Formula  Symmetry  System  Functional  Remark  Result
Mn3HTe2Br  P2221  -  ML-r²SCAN+rVV10  -  formation energy -0.50 eV/atom
La15In2BSb12  C2/c  -  ML-r²SCAN+rVV10  -  estimated band gap 0.00 eV
interface of In0.5Ga0.5P with In0.3125Ga0.6875As0.6875P0.3125, strained to GaAs (110)  -  -  ML-HSE06+SOC  this method failed a lab check  conduction band offset (In0.3125Ga0.6875As0.6875P0.3125 relative to In0.5Ga0.5P) -0.25 eV
crystalline WZrC2 on amorphous ZrO2 with 7 O/nm² between them  -  -  ML-r²SCAN  a learned potential made the glass; this method failed a lab check  metal gate effective work function 3.91 eV
Ta2Co on top of GaN (000-1)  -  -  ML-r²SCAN with HSE06 band edges  this method failed a lab check  n-type Schottky barrier 0.81 eV
TlAsO3  P-421c  -  ML-r²SCAN  -  estimated band gap 3.49 eV
K2Sr3Pa2Be2O11  I4/mmm  -  ML-r²SCAN  -  conduction-band effective mass 20.4 m₀
BaRhTaO6  P312  (10-10)-oriented surface  ML-r²SCAN  -  ionisation energy 5.27 eV
P-421m BaSe3 (001)/P-4m2 AlInAs2 (100) [zincblende (110)] interface  -  -  ML-r²SCAN+rVV10 with HSE06 band edges  -  valence band offset (BaSe3 relative to AlInAs2) -0.76 eV
CaCu2GeAs  I4mm  -  ML-r²SCAN  -  estimated band gap 0.00 eV
V33Ir2Rh  Immm  -  ML-r²SCAN  -  plasma energy 4.90 eV
PtOF2  Pca21  S on O's site  ML-HSE06  further charges may be stable  (0/1+) charge transition level above the VBM 0.27 eV
amorphous 71BaO-19.7GeO2-9.3P2O5 (mol%)  -  -  ML-r²SCAN+rVV10  a learned potential made the glass  elastic modulus 41.9 GPa
interface of Al0.5Ga0.5As with Al0.5Ga0.5As, strained to AlAs0.25Sb0.75 (001)  -  -  ML-HSE06+SOC  this method failed a lab check  valence band offset (first layer relative to the second layer) 0.00 eV
SrRu2O8  P-6  (11-21) surface  ML-r²SCAN  -  work function Φ 5.88 eV
HfV3N4  P-3m1  (01-12) surface  ML-r²SCAN  -  work function Φ 3.22 eV